Machine-learning estimates, not calculations

MoC(112̄0) with a PdGe(011) overlayer by ML-r2SCAN+rVV10 => W_sep 2.6 J m⁻²
Sb(0001) bonded to MnP-type PtSi(111) by ML-r2SCAN+rVV10 (remark: this method has passed no lab check, and failed one on pairs that react) => W_sep 1 J m⁻²
CaCd₂As₂(0001) with a ScRh₃(100) overlayer by ML-r2SCAN+rVV10 (remark: this method failed a lab check: work of separation) => W_sep 2.5 J m⁻²
LaOF(001) with an Ir(100) overlayer by ML-r2SCAN+rVV10 (remark: this method failed a lab check: work of separation) => W_sep 1 J m⁻²
P63/mmc CrSb(10-10) on P21/m Nb2Se3(10-1) by ML-r2SCAN+rVV10 => W_sep 0.4 J m⁻²
Cmcm SrSn(010) on Fm-3m Al(111) by ML-r2SCAN+rVV10 => W_sep 1 J m⁻²
I4/mcm RbN3(100) on R-3m Bi2Se3(0001) by ML-r2SCAN+rVV10 => W_sep 0.2 J m⁻²
SnF₄(001) with an In₄Se₃(010) overlayer by ML-r2SCAN+rVV10 => W_sep 0.3 J m⁻²
tetragonal PbTiO₃(100) with a Si(110) overlayer by ML-r2SCAN+rVV10 => W_sep 1.4 J m⁻²
TiIr₃(111) with a Nb₅N₆(0001) overlayer by ML-r2SCAN+rVV10 => W_sep 3 J m⁻²
MgAu(100) with a LaRh₂(100) overlayer by ML-r2SCAN+rVV10 => W_sep 2.5 J m⁻²
CoSi₂(110) with a V₃B₄(001) overlayer by ML-r2SCAN+rVV10 => W_sep 4.5 J m⁻²